Calculated results with some random noise added

According to approximate HSE06, the Si-La pair (Si(Hf)–La(Hf)) in monoclinic HfO2 in P21/c has a transition level above valence band (0/-1) of 1.22 eV.